Estimated by a model fitted to DFT

ML-estimated HSE06 gives the Cd_Hf-S_O pair in ferroelectric orthorhombic HfO2 a binding energy of the neutral pair of 3.47 eV. estimated r2SCAN gives interstitial Co atoms [+2] in SiC (3C) a migration enthalpy of 2.2 eV.